Surrogate-model predictions

{"compound": "CaF2(110)/Sr2B2O5(001) interface", "method": "ML-estimated r2SCAN+rVV10", "work of separation [J m⁻²]": 1.59}
{"compound": "TaSb2(001)/ZrGe(010) interface", "method": "ML-estimated r2SCAN+rVV10", "work of separation [J m⁻²]": 2.94}
{"compound": "I4/mcm Mo5Ge3(100) on Fm-3m Al(111)", "method": "ML-estimated r2SCAN+rVV10", "work of separation [J m⁻²]": 2.29}
{"compound": "FePt(101)/Ba4Sb2O(101) interface", "method": "ML-estimated r2SCAN+rVV10", "remark": "this method failed a lab check: work of separation", "work of separation [J m⁻²]": 1.47}
{"compound": "YbIn(111)/Mg(0001) interface", "method": "ML-estimated r2SCAN+rVV10", "work of separation [J m⁻²]": 1.61}
{"compound": "FeNi3(111)/Tc(10-10) interface", "method": "ML-estimated r2SCAN+rVV10", "work of separation [J m⁻²]": 4.98}
{"compound": "Al(111)/NaCl(100) interface", "method": "ML-estimated r2SCAN+rVV10", "remark": "this method failed a lab check: work of separation", "work of separation [J m⁻²]": 0.25}
{"compound": "BaCu2O2(100)/RbO(011) interface", "method": "ML-estimated r2SCAN+rVV10", "work of separation [J m⁻²]": 0.45}
{"compound": "Ba(110) coating on HfO2(100) (polar orthorhombic hafnia type)", "method": "ML-estimated r2SCAN+rVV10", "remark": "this method failed a lab check: a work of adhesion's change between two substrates", "work of separation [J m⁻²]": 1.3}
{"compound": "Ag3Sn(001)/TaSb2(20-1) interface", "method": "ML-estimated r2SCAN+rVV10", "work of separation [J m⁻²]": 1.25}
{"compound": "V8N(110)/TaB2(10-12) interface", "method": "ML-estimated r2SCAN+rVV10", "work of separation [J m⁻²]": 6.2}
{"compound": "TaN(11-20) (P-62m)/Pd3Sn(100) interface", "method": "ML-estimated r2SCAN+rVV10", "work of separation [J m⁻²]": 2.35}
{"compound": "W2C(101)/t-ZrO2(101) interface", "method": "ML-estimated r2SCAN+rVV10", "remark": "this method failed a lab check: work of separation", "work of separation [J m⁻²]": 2.16}
{"compound": "P42/mnm CoGa3(100) on Fd-3m Si(100)", "method": "ML-estimated r2SCAN+rVV10", "remark": "this method failed a lab check: work of separation", "work of separation [J m⁻²]": 2.36}
{"compound": "Sn(100) coating on rutile-structured SnO2(100)", "method": "ML-estimated r2SCAN+rVV10", "remark": "this method failed a lab check: a work of adhesion's change between two substrates", "work of separation [J m⁻²]": 0.86}
{"compound": "P6/mmm SrAg5(10-10) on I41/amd TaBO4(110)", "method": "ML-estimated r2SCAN+rVV10", "remark": "this method failed a lab check: work of separation", "work of separation [J m⁻²]": 1.21}